Estimated by a model fitted to DFT

monoclinic ZrO2, Al occupying one Zr site and As at a site normally held by O on neighbouring sites
functional: ML-HSE06
binding energy (positive if they attract) (between neutral defects): 3.24 eV

alpha-Al2O3 [R-3c], Ca on Al's site next to interstitial O
functional: estimated HSE06
complex binding energy with E_F at the conduction band's bottom: -0.12 eV

4H-SiC, first-neighbour pair formed by one Sc atom in place of a host Si atom and a single N interstitial
functional: ML-predicted HSE06
association energy for Sc_Si(-1) + N_i(+1) → Sc_Si–N_i(0): 1.2 eV

baddeleyite-type HfO2, complex of I on the O site and a Hf vacancy
functional: ML-estimated HSE06
energy released by the reaction I_O(+1) + v_Hf(0) → I_O–v_Hf(+1): 5.57 eV

β-Ga2O3, substitutional Hf on the Ga sublattice next to Hf in place of one Ga atom
functional: estimated HSE06
binding energy associated with Hf_Ga(+1) + Hf_Ga(+1) → Hf_Ga–Hf_Ga(+2): -0.32 eV

BN [F-43m], O-on-N substitution next to the F_i defect
functional: ML-predicted HSE06
neutral complex dissociation energy: 6.11 eV

2H-MoS2 [P63/mmc], complex of a Mo vacancy and interstitial K
functional: ML-HSE06
binding energy (positive if they attract) (between neutral defects): 2.2 eV

zinc-blende InP, Cl on P's site next to interstitial C
functional: ML-estimated HSE06
neutral binding energy: 1.51 eV

zinc-blende CdTe [F-43m], Ca on Cd's site next to Si on Cd's site
functional: ML-HSE06
complex binding energy with E_F at the valence band's top: 0.15 eV

hexagonal La2O3 [P-3m1], nearest-neighbour pair of a vacancy left by a missing La atom and one Fe atom in an interstitial position
functional: ML-HSE06
binding energy for v_La(-1) + Fe_i(+3) → v_La–Fe_i(+2): 2.52 eV

diamond (C), nearest-neighbour configuration of As on the C sublattice and interstitial K
functional: ML-estimated HSE06
binding energy with pair and constituents neutral: 1.38 eV

α-quartz SiO2 [P3221], As on O's site next to C on O's site
functional: ML-estimated HSE06
binding energy (positive if they attract) (As_O(+1) + C_O(0) → As_O–C_O(+1)): 3.75 eV

rutile SnO2 [P42/mnm], nearest-neighbour pair of Mg at a site normally held by Sn and Ca occupying one Sn site
functional: ML-predicted HSE06
binding energy (positive if they attract) (Fermi level at mid-gap): 0.55 eV

wurtzite GaN, C on Ga's site next to F on N's site
functional: ML-HSE06
binding energy (positive if they attract) (between neutral defects): 2.12 eV

bixbyite In2O3, Mg at a site normally held by In directly beside a single Be interstitial
functional: ML-HSE06
complex binding energy with E_F at the host's own trapped hole's level: 0.4 eV

fluorite CaF2, Ca vacancy immediately neighbouring Ni at an interstitial site
functional: estimated HSE06
equilibrium binding energy at mid-gap: 2.01 eV